Properties predicted by machine learning for materials that may not exist (not simulated directly).

At the ML-r²SCAN level, Hf4Mo4SiSr3 (P-3) shows an interband ε2 (1 eV) of 30.0.

At the ML-r²SCAN level, SrRhP2 (P21/m) shows a daylight through a 10 nm film of 37.2 %.

According to ML-r²SCAN, AgMg4Si3 (P4/mmm) has a mean interband ε2 from 800 to 2500 nm of 27.0.

According to ML-HSE, Nd4Zr3O12 (P1) has an electronic polarisability of 32.6 Å³ per formula unit.